Estimates, from a fitted model

# ML-estimated bandgap [electron volts]; ML-estimated dielectric constant ε_∞; ML-estimated atomic volume Ω [Å³]
BaSeS₃ 2.4, 5.1, 27
Be₀.₂Al₂.₄Ag₀.₃₉₂Cu₀.₀₀₈Te₄ 1.8, 7.1, 30
NaCsSe₃ 1.6, 5.0, 32
HgI₁.₅Cl₀.₅ 2.8, 4.95, 37
Rb₀.₂Cs₀.₈ErHgSe₃ [Cmcm, #63] 2.4, 5.8, 30
Si₀.₉₆Ge₀.₀₄ 1.1, 11.8, 20
NaBi2Sb3S11 1.4, 10.0, 24
Rb2Ba0.98Zn0.02Nb2Se11 1.5, 6.3, 30
NdBi3S6 0.9, 11.6, 25
CuHBrO4 2.7, 3.43, 12.5
Rb4Nd6C4O17 5.1, 3.32, 15.2
InAg₁.₇₅Sb₅.₇₅S₀.₁Se₁₀.₉ 1.0, 14.2, 26
GaGe₀.₉₂Si₀.₀₈Te 1.1, 10.9, 27
ReSeO 1.0, 13.8, 15.3
Ca₃Ho₂Sb₄S₁₆ 1.8, 7.0, 23
SbAgFeSe3 0.74, 13.1, 23
RbIn₀.₆₁Sb₀.₃₉S₂ 2.6, 4.64, 30
Ce0.94LuGe0.06O3 3.2, 4.00, 14.3
Bi₂Te₂.₂Se₀.₈ 0.24, 29.5, 33
CsRb0.25K0.75P2Se8 2.3, 5.1, 31
TmP₀.₄As₀.₆O₄ 6.2, 3.16, 12.2
Ce₀.₉₂Eu₀.₀₈GeAlO₅ 3.4, 3.28, 12.4
K₀.₉₉Cs₀.₀₁SrPS₄ 3.9, 4.04, 26
Hg₀.₇₆Fe₀.₂₄S 1.2, 8.4, 23
Hg₀.₇₁₄Ga₀.₀₃₉In₀.₁₅₆S 1.6, 7.2, 24
S2Ge0.47Si0.53 3.6, 5.0, 23
BaCo0.7Zn0.3SbF 0.33, 8.7, 23
Ba2FeGe2S6O [P-421m] 2.3, 4.50, 25
AuIO 1.2, 7.7, 23
InGaAg2O4 2.2, 4.92, 13.4
Zn₆O₅Cl₂ 3.6, 3.35, 15.0
Bi₂Se₂.₇S₀.₃ 0.42, 20.5, 28